ML-r2SCAN+rVV10 and r2SCAN gives InScSr2Se5 (Cmc21, No. 36) a largest longitudinal d of 5.7 pC/N.
ML-r2SCAN+U and HSE06 predicts that MnLu3O7 (C2221, No. 20) has a largest longitudinal d of 0.7 pC/N.
ML-r2SCAN+U and HSE06 predicts that As2KFeO6 (R3, No. 146) has a largest longitudinal d of 9.6 pC/N.
ML-DFT (r2SCAN) predicts that Ag2SiO3 (Cmc21, No. 36) has a largest longitudinal d of 16.4 pC/N.
ML-DFT (r2SCAN) predicts that Al2CuAuS4 (I-42m, No. 121) has a largest longitudinal d of 3.3 pC/N.
ML-r2SCAN+rVV10 and r2SCAN gives Sr3Te5Mo4Se6 (P-6m2) a largest longitudinal d of 1.1 pC/N.
ML-DFT (r2SCAN) predicts that Si2GaP (Pc) has a largest longitudinal d of 0.9 pC/N.
ML-r2SCAN+rVV10 and r2SCAN gives ZnSr2As2 (Cmc21, No. 36) a largest longitudinal d of 30.4 pC/N.
ML-DFT (r2SCAN) predicts that YKP4O12 (P21, No. 4) has a largest longitudinal d of 5.0 pC/N.
ML-DFT (r2SCAN) predicts that La3AgSnS7 (P63) has a largest longitudinal d of 25.1 pC/N.
ML-r2SCAN and PBEsol+U predicts that Bi2AgLiS4 (Pnn2, No. 34) has a largest longitudinal d of 31.2 pC/N.
ML-r2SCAN+rVV10 and r2SCAN predicts that MgCdS2 (Cm) has a largest longitudinal d of 7.2 pC/N.
ML-DFT (r2SCAN) gives Sc3BO6 (Cmc21, No. 36) a largest longitudinal d of 4.5 pC/N.
ML-DFT (r2SCAN) predicts that PdAl2La2S8 (Cmc21, No. 36) has a largest longitudinal d of 11.2 pC/N.
ML-r2SCAN+rVV10 and r2SCAN predicts that Ga2AlSrB7As10 (F-43m, No. 216) has a largest longitudinal d of 3.0 pC/N.
ML-DFT (r2SCAN) gives Ba7Br2F12 (P-6) a largest longitudinal d of 4.5 pC/N.